Rough figures, taken from calculations and perturbed at random.

The approximate r2SCAN+rVV10 with HSE06 band edges result for the barrier height for holes going from CdSe to HgCdTe₂ of P63mc CdSe(10-10) on P-4m2 HgCdTe2(100) [zincblende (110)] is -0.32 eV.
Result for Sc₂O₃ (100) (Ia3̄) covered by SrSe (100) (Fm3̄m), approximate r2SCAN+rVV10 with HSE06 band edges level, barrier height for holes going from SrSe to Sc₂O₃: about 2.69 eV.
System: Ta₂O₅ (110) (C2/c) covered by YOF (0001) (R3̄m); functional: approximate r2SCAN+rVV10 with HSE06 band edges; barrier height for holes going from YOF to Ta₂O₅: about 0.15 eV.
For LaLuO₃ (001) (Pnma) covered by SrTa₄O₁₁ (101̄2) (P6₃22), approximate r2SCAN+rVV10 with HSE06 band edges gives the barrier height for holes going from SrTa₄O₁₁ to LaLuO₃ as 0.07 eV.
